# A fitted model's guesses for known or invented materials (not calculations)

Within ML-r2SCAN+rVV10, CuPd(110) on Ta$_{2}$C(01−12) (anti-CdI2 type) (remark: this method failed a lab check) is found to have a work of separation of 3.88 J/m².
Within ML-HSE06, Ca$_{4}$GaNbO$_{8}$ (#14) is found to have a predicted band gap of 4.94 eV.
PrZn$_{2}$Al$_{3}$ (#191) was studied in ML-r2SCAN, where its shear modulus equals 49 GPa.
Within ML-r2SCAN+rVV10, a-Co$_{57}$Ge$_{26}$C$_{17}$ (ρ = 2.098 g/cm³) (remark: a learned potential made the glass) is found to have a Young's modulus of 140 GPa.